Values estimated by a neural network for real and hypothetical materials (not simulated directly):

When GeSe2F (P3m1) is calculated with ML-r²SCAN shifted to the HSE06 gap with spin–orbit coupling, the refractive index at 589 nm (across c) is 2.95. When tetragonal ordered Rb0.25K0.25Cs0.5Li3SiO4 (I4/m) is calculated with ML-r²SCAN shifted to the HSE06 gap, the predicted onset above band gap is 0.652 eV. When a Fd-3m Ti2C(100)/F-43m CdTe(100) junction is calculated with ML-r²SCAN+rVV10, the shortest distance across is 2.43 Å. We ran ML-r²SCAN+U on cubic lanthanum lithium nickel oxide LaLi3Ni4O12 (Im-3) and found that its interband ε2 (1.5 eV) is 6.7. When Sr3Sn4Hg2Ge2F27 (P-1) is calculated with ML-r²SCAN, the predicted least direct gap is 0.90 eV. We ran ML-r²SCAN+U on rhombohedral NiBaTeO6 (R-3m) (calculated at 300 K) and found that its isochoric heat capacity is 2.14 MJ/(m³ K). We ran ML-r²SCAN on LaMgPt2Ge2 (P-3m1) and found that its resistivity times mean free path along worst axis is 20.6 ×10⁻¹⁶ Ω m². We ran ML-r²SCAN on Cs3TiOF5 (I4mm) and found that its electron mass (in the ab plane) is 17.0 m_e. We ran ML-r²SCAN shifted to the HSE06 gap on rhombohedral BiLa3C4O14 (R-3m) and found that its onset of direct absorption at 1 per μm is 5.53 eV. We ran ML-r²SCAN on monoclinic Y2CO5 (P2_1/c) and found that its electron polaron mass is 4.9 m_e. We ran ML-r²SCAN on orthorhombic Ti6Ta5SbPN4 (Cmcm) and found that its mean sound speed is 3.52 km/s. We ran ML-r²SCAN+rVV10 with HSE06 band edges on F-43m TiPtSn(110) on Pm-3m Ca3SnO(110) and found that its conduction offset (film less substrate) is 0.27 eV. We ran ML-r²SCAN on orthorhombic copper germanium telluride (Imm2) and found that its isochoric specific heat at 298 K is 0.247 J/(g K). When rhombohedral Tl2GeBe2F8 (R-3m) is calculated with ML-r²SCAN+rVV10 shifted to the HSE06 gap, the refractive index at 589 nm (across c) is 1.77. We ran ML-HSE06 on triclinic C10H14F6N2O4V2 (P-1) and found that its predicted least direct gap is 3.38 eV. We ran ML-r²SCAN on rhombohedral ordered K4Hf0.5Ti0.5O4 (R32) and found that its electron density of states mass is 0.56 m_e.